Surrogate-model predictions

Calculations on the (In(Hf)–O(i)) defect complex in monoclinic hafnium oxide (P21/c) with estimated HSE06 yield a binding energy (positive if they attract) (In_Hf(-1) + O_i(0) → In_Hf–O_i(-1)) of 0.18 eV.